ML-r²SCAN gives BaCaCoN₂ (space group P4/nmm, #129) a bulk modulus of 68 GPa.